Surrogate-model predictions

Calculations on P63/mmc Er(10-10) on Ibam Ba2ZnBi2(010) with ML-r2SCAN+rVV10 (remark: this method failed a lab check: work of separation) yield a separation work of 1.19 J/m2.
With ML-r2SCAN+rVV10, we obtain for I4/mmm Ca4Sb2O(001) with an I41/a ZrGeO4(001) overlayer a separation work of 0.79 J/m2.
Calculations on Pm-3m CsCl(100) with a P63/mmc V2AlC(0001) overlayer with ML-r2SCAN+rVV10 (remark: this method failed a lab check: work of separation) yield a separation work of 0.93 J/m2.
With ML-r2SCAN+rVV10, we obtain for Pnma CaTiO3(001) with a Pm-3m LaMg(110) overlayer (remark: this method failed a lab check: work of separation) a separation work of 2.19 J/m2.
Calculations on P63mc CdSe(10-10) with an I4/mcm Zr2Si(211) overlayer with ML-r2SCAN+rVV10 (remark: this method failed a lab check: work of separation) yield a separation work of 1.66 J/m2.
Calculations on I4/mmm VNi3(001) with a Fm-3m HfN(100) overlayer with ML-r2SCAN+rVV10 yield a separation work of 3.43 J/m2.
Calculations on P42/mnm Ti2N(111) on Fm-3m Pd(111) with ML-r2SCAN+rVV10 yield a separation work of 4.83 J/m2.
With ML-r2SCAN+rVV10, we obtain for Im-3m Mo(110) with a Pnma PtGe(011) overlayer a separation work of 3.46 J/m2.
With ML-r2SCAN+rVV10, we obtain for Pm-3n W(111) with a Fm-3m YH2(111) overlayer a separation work of 3.15 J/m2.
With ML-r2SCAN+rVV10, we obtain for a Tl(0001) coating on corundum-type Al2O3(11−20) (remark: this method failed a lab check: a work of adhesion's change between two substrates) an ideal work of separation (W_sep) of 0.53 J/m2.
With ML-r2SCAN+rVV10, we obtain for Fm-3m TiC(100) on P4/nmm PrOI(001) (remark: this method failed a lab check: work of separation) a separation work of 0.27 J/m2.
With ML-r2SCAN+rVV10, we obtain for Fm-3m Pd(111) with a P4/mmm TiAl(110) overlayer a separation work of 4.72 J/m2.
With ML-r2SCAN+rVV10, we obtain for Fm-3m PaN(100) with a P-62m Pd2Ge(10-10) overlayer a separation work of 3.14 J/m2.
With ML-r2SCAN+rVV10, we obtain for F-43m ScNiSb(110) on F-43m YNiSb(100) a separation work of 1.8 J/m2.
Calculations on Fm-3m Ca(111) with a Pm-3m LuMg(100) overlayer with ML-r2SCAN+rVV10 yield a separation work of 1.61 J/m2.
Calculations on an Os(0001) coating on Ti-terminated TiB2(0001) with ML-r2SCAN+rVV10 (remark: this method has passed no lab check, and failed one on pairs that react) yield an ideal work of separation (W_sep) of 6.03 J/m2.